Machine-learning estimates, not calculations

Iron migration by the interstitial mechanism in LiTaO3 (space group R3c) (rhombohedral, charge +2) was studied in surrogate r2SCAN, where its diffusion barrier equals 1.75 eV.
Interstitial vanadium diffusion in HfO2 (space group P21/c, No. 14) (monoclinic, neutral) was studied in estimated DFT (r2SCAN), where its migration barrier equals 2.62 eV.
Within estimated HSE06, N on C's site next to Te on C's site in 3C-SiC is found to have a binding energy (positive if they attract) (N_C(+1) + Te_C(+2) + 2 e⁻ → N_C–Te_C(+1)) of 0.01 eV.
A single Ti atom replacing La in the first coordination shell of the P_O substitutional defect in hexagonal La2O3 (space group P-3m1) was studied in estimated HSE06 (remark: shallow levels aren't counted), where its location of ε(-1/-2) above the valence band edge equals 4.62 eV.
Within ML-estimated HSE06, the Cl-on-N substitution as a nearest neighbour of interstitial Co in wurtzite GaN (space group P63mc) (remark: shallow levels aren't counted) is found to have a +4/+3 ionization level above the VBM of 0.5 eV.
An extra Co atom between lattice sites directly beside a single Ni interstitial in bixbyite Y2O3 was studied in ML-predicted HSE06, where its binding energy for Co_i(-1) + Ni_i(-1) → Co_i–Ni_i(-2) equals 0.3 eV.
Within surrogate HSE06, a single Mn atom replacing Al as a nearest neighbour of a single Cl atom replacing N in wurtzite AlN is found to have an energy released by the reaction Cl_N(+2) + Mn_Al(0) → Cl_N–Mn_Al(+2) of 0.57 eV.
Within estimated HSE06, the Cl_O substitutional defect in the first coordination shell of a single Be interstitial in α-Al2O3 is found to have a neutral complex dissociation energy of 0.65 eV.
Br on Te's site next to Br on Te's site in zinc-blende CdTe was studied in surrogate HSE06, where its pair binding energy at total charge 0 equals -0.04 eV.
Substitutional Br on the O sublattice diffusing with a O vacancy in the +3 charge state in SnO (space group P4/nmm) (tetragonal) was studied in ML-r2SCAN, where its activation energy for migration equals 1.52 eV.
Within ML-estimated HSE06, the 1NN complex of K at a site normally held by Si with a single C atom replacing N in orthorhombic Si2N2O is found to have a binding energy for C_N(0) + K_Si(-2) → C_N–K_Si(-2) of 1.3 eV.
Within surrogate HSE06, Zn on the In sublattice as a nearest neighbour of the K_i defect in bixbyite In2O3 (space group Ia-3) is found to have a neutral-state association energy of 2.57 eV.